Output of a DFT surrogate for materials that may not exist (not calculations)

At the ML-r2SCAN meta-GGA level, Rh2CrAu (P4/mmm) shows a Poisson ratio of 0.310.

According to ML-r2SCAN+rVV10, Y$_{2}$Te (P4/nmm) has a Poisson ratio of 0.252.

At the ML-r2SCAN meta-GGA level, Cu3IrPt2Sn3 (P-62m) shows a Poisson ratio of 0.393.

According to ML-r2SCAN meta-GGA, Al$_{5}$CuTi$_{6}$ (P2/m) has a Poisson ratio of 0.236.

According to ML-r2SCAN meta-GGA, WMo2GaB3 (Cmcm) has a Poisson ratio of 0.256.

According to ML-r2SCAN meta-GGA, YGe$_{5}$Al (P4/mmm) has a Poisson ratio of 0.327.

According to ML-r2SCAN meta-GGA, Ni$_{4}$Cu$_{3}$Y$_{12}$Ge$_{8}$ (C2) has a Poisson ratio of 0.260.

At the ML-r2SCAN meta-GGA level, RhCr (Cmcm) shows a Poisson ratio of 0.273.

At the ML-r2SCAN meta-GGA level, HfGa$_{2}$Si$_{4}$Mo$_{5}$C$_{6}$ (C2/m) shows a Poisson ratio of 0.248.

According to ML-r2SCAN meta-GGA, In$_{3}$Lu$_{9}$YCa$_{3}$O$_{6}$ (Pmm2) has a Poisson ratio of 0.234.

At the ML-r2SCAN meta-GGA level, ZnPt5Au (P4/mmm) shows a Poisson ratio of 0.380.

According to ML-r2SCAN meta-GGA, Co$_{2}$Ca$_{4}$BaN$_{4}$ (P4/ncc) has a Poisson ratio of 0.282.

At the ML-r2SCAN meta-GGA level, Y3PtPd2In3 (Cmce) shows a Poisson ratio of 0.368.

At the ML-r2SCAN meta-GGA level, BaAu3Sb (Cmcm) shows a Poisson ratio of 0.383.

At the ML-r2SCAN+rVV10 level, BaLaS2F (P4/nmm) shows a Poisson ratio of 0.379.

At the ML-r2SCAN+rVV10 level, C$_{2}$H$_{6}$Li$_{3}$O$_{8}$P (P-1) shows a Poisson ratio of 0.293.

At the ML-r2SCAN meta-GGA level, InCr$_{4}$Ge$_{6}$ (I-42m) shows a Poisson ratio of 0.202.

According to ML-r2SCAN+rVV10, CsTh2Te3 (Amm2) has a Poisson ratio of 0.289.

At the ML-r2SCAN+U+rVV10 level, GdOF3 (Cm) shows a Poisson ratio of 0.324.

At the ML-r2SCAN+rVV10 level, CaRb$_{6}$I$_{8}$ (R-3) shows a Poisson ratio of 0.288.

According to ML-r2SCAN+rVV10, Ca$_{6}$Sb$_{2}$AsP (P2$_{1}$/c) has a Poisson ratio of 0.285.

According to ML-r2SCAN+rVV10, ordered Te$_{0.5}$Se$_{0.5}$Bi (R-3m) has a Poisson ratio of 0.395.

At the ML-r2SCAN meta-GGA level, HfSr$_{2}$F$_{8}$ (C2/m) shows a Poisson ratio of 0.326.

According to ML-r2SCAN meta-GGA, PtRh$_{4}$B$_{2}$ (Ima2) has a Poisson ratio of 0.376.

At the ML-r2SCAN meta-GGA level, PdNiSe (Pnma) shows a Poisson ratio of 0.355.

At the ML-r2SCAN meta-GGA level, WAc$_{2}$O$_{6}$ (P2$_{1}$2$_{1}$2$_{1}$) shows a Poisson ratio of 0.321.

At the ML-r2SCAN+U level, BeLi$_{6}$Cl$_{8}$ (Fm-3m) shows a Poisson ratio of 0.232.

At the ML-r2SCAN meta-GGA level, ScAlAs$_{2}$O$_{8}$ (P2$_{1}$) shows a Poisson ratio of 0.230.

According to ML-r2SCAN meta-GGA, Li3CuPd14O19 (P63/m) has a Poisson ratio of 0.378.

According to ML-r2SCAN meta-GGA, CsAlUO$_{10}$P$_{2}$ (P-1) has a Poisson ratio of 0.264.

According to ML-r2SCAN meta-GGA, NbGe (P2$_{1}$3) has a Poisson ratio of 0.283.

According to ML-r2SCAN meta-GGA, TiIr$_{2}$Si (Cmcm) has a Poisson ratio of 0.327.